Machine-learning estimates, not calculations

formula & symmetry & case & method & migration barrier [eV] \\
\hline
tetragonal hafnium(IV) silicate & No. 141 & niobium hopping between interstitial positions, zircon-type, +2 charge state & ML-predicted HSE06 & 0.55 \\
cubic zinc monoselenide & No. 216 & copper hopping between interstitial positions, zinc-blende, +2 charge state & ML-predicted HSE06 & 0.34 \\
cubic cadmium(II) telluride & No. 216 & carbon–vacancy pair moving on the tellurium sublattice, zinc-blende, +2 charge state & ML-HSE06 & 1.53 \\
ZrO2 & P21/c & Au migration by the interstitial mechanism, monoclinic, charge +2 & ML-estimated r²SCAN & 3.21 \\